Machine-learning estimates, not calculations

When silicon at the aluminum position adjacent to tin at the aluminum position (Si_Al–Sn_Al) in corundum (Al2O3) is calculated with ML-estimated HSE (remark: shallow levels aren't counted), the (-4/-2) transition level above the valence band is 8.09 eV.